Estimates, from a fitted model

For each compound: ML-estimated bandgap [electronvolts]; ML-estimated hardness H [GPa]
K$_2$AgTmBr$_6$ 3.93 0.56
Sr3ZrTi2O9 3.29 9.6
In$_{0.27}$Al$_{0.73}$N 3.87 13.4
scandium orthotantalate (ScTaO$_4$) 5.13 8.4
Cu$_{0.42}$Y$_{0.02}$Bi$_{1.98}$Se$_3$ 0.64 1.13
Ge$_{0.1}$Ag$_8$Sn$_{0.9}$Se$_6$ 0.82 0.91
Ba$_2$InSbO$_6$ 3.08 9.8
Sr$_2$MgCrO$_6$ 1.52 9.5
LiCdAsS$_3$ 2.47 1.48
EuTe$_3$P 1.05 1.50
Y$_{1.99}$Gd$_{0.01}$O$_2$S 4.75 6.6
Y$_2$V$_{0.92}$P$_{0.08}$CoO$_6$ 1.24 10.6
InHg$_4$As$_{1.6}$Br$_{4.4}$ 2.09 0.75
Rb$_2$In$_{1.9}$Al$_{0.1}$Sb$_3$ 0.73 1.61
Sr$_2$EuAl$_2$Sb$_4$ 0.61 2.69
Mg$_{0.05}$Eu$_{0.95}$S 1.68 2.69
CdHg3(SeBr2)2 2.24 0.471
strontium gallium sulfide (SrGa$_2$S$_4$) 3.98 2.71
Pn-3m Tl1.52Zn0.48O 1.46 1.29
GaN0.84As0.16 2.17 13.3
Sr$_{0.98}$Mg$_{0.02}$Se 3.90 1.58
Sn$_{0.71}$Ca$_{0.29}$S 1.25 1.31
LiAg$_3$BiPS$_6$ 1.75 1.42
TlBeP 0.82 3.25